Surrogate-model predictions for materials that may not exist:

Within ML-DFT-r2SCAN, Ag2Mo3N [P4_132, no. 213] is found to have an Im ε_inter at ħω = 0.75 eV of 68.